SiAgPO (P-1) by ML-r²SCAN shifted to the HSE06 gap => static index of refraction (electronic only) 2.54
Cu$_{2}$CaF$_{6}$ (#12) by ML-r²SCAN shifted to the HSE06 gap => 589 nm birefringence 0.089
Ni$_{6}$Ta$_{3}$Zr$_{2}$Hf (#63) by ML-r2SCAN meta-GGA => ε″(633 nm) 22.9
HfSr$_{2}$O$_{4}$ (#138), point defect $\mathrm{Sc_{Hf}}$ by ML-r²SCAN, against HSE06's band edges => depth of the defect's deepest level from the nearer band edge 1.18 eV
CdAl$_{4}$O$_{7}$ (#31) by ML-r²SCAN+rVV10 => net magnetic moment μ 0.000 Bohr magnetons per atom
GaPdCoMn (#119) by ML-r2SCAN meta-GGA => highest spin moment in any atom-centred sphere 3.81 μB
PtLaSr (#12) by ML-r2SCAN meta-GGA => bulk resistivity times mean free path along the axis where the product is largest 31.6 ×10⁻¹⁶ Ω m²
YTmSO2 (P-3m1) by ML-r2SCAN meta-GGA => density-of-states mass m$_{d}$* for holes 1.98 m_0
La$_{3}$ThSi$_{2}$Rh$_{2}$ (#14) by ML-r2SCAN meta-GGA => interband part of Im ε(ω) at a photon energy of 2 eV 18.9
SrCa3Ag (P21/m) by ML-r2SCAN meta-GGA => ρλ product along the best axis 20.9 ×10⁻¹⁶ Ω m²
BiGa$_{2}$Ca$_{8}$ (#12) by ML-r2SCAN meta-GGA => Fermi-level density of states 0.452 per eV per atom
InZr$_{2}$ScB (221) surface (#123) by ML-r2SCAN meta-GGA => isotropic part of the surface stress tensor (positive for tension) 1.28 N/m